Estimated by a model fitted to DFT

| compound | functional | remark | work of separation [J/m²] |
|---|---|---|---|
| Fd-3m LuIr2(100) on Fm-3m KBr(100) | surrogate r2SCAN+rVV10 | this method failed a lab check: work of separation | 0.6 |
| P42/mnm IrO2(110)/P21/m Ta2Se3(10-1) interface | surrogate r2SCAN+rVV10 | - | 1 |
| P63/mmc Sr(0001)/Fm-3m Au(100) interface | surrogate r2SCAN+rVV10 | - | 2.5 |
| P6/mmm YGa2(10-11) on P63/mmc Ti3AlC2(0001) | surrogate r2SCAN+rVV10 | - | 3.3 |
| P63/mmc Be(10-11)/Fd-3m LiGa(111) interface | surrogate r2SCAN+rVV10 | - | 1.3 |
| Fm-3m Cu(111) on P42/mmc PtS(001) | surrogate r2SCAN+rVV10 | this method failed a lab check: work of separation | 1.6 |
| Fm-3m ZrC(100)/I-4 Cu2ZnSnS4(001) interface | surrogate r2SCAN+rVV10 | this method failed a lab check: work of separation | 1.4 |
| Pm-3m Sr3SnO(110) on Ima2 Ca2Al2O5(010) | surrogate r2SCAN+rVV10 | this method failed a lab check: work of separation | 1.1 |
| Pnma SrZrO3(101) on P4/nmm BaZrN2(001) | surrogate r2SCAN+rVV10 | - | 2.7 |
| Pm-3m BaSnO3(110)/R-3m KPrS2(10-14) interface | surrogate r2SCAN+rVV10 | - | 0.9 |
| Fm-3m Mg2Si(110) on P42/mnm MgF2(110) | surrogate r2SCAN+rVV10 | - | 1 |
| In(101)–SrMoO4(112) (scheelite structure) interface | surrogate r2SCAN+rVV10 | this method failed a lab check: a work of adhesion's change between two substrates | 0.5 |
| Co(0001)–VSi-terminated V3Si(001) (A15 structure) interface | surrogate r2SCAN+rVV10 | this method has passed no lab check, and failed one on pairs that react | 4.7 |
| P63/mcm Y5Ge3(10-10)/Fm-3m CsF(100) interface | surrogate r2SCAN+rVV10 | this method failed a lab check: work of separation | 1 |
| P63/mmc C(0001)/Im-3m V(110) interface | surrogate r2SCAN+rVV10 | - | 2 |
| Pm-3n V3Sb(110) on C2/m BaBiO3(010) | surrogate r2SCAN+rVV10 | this method failed a lab check: work of separation | 4.3 |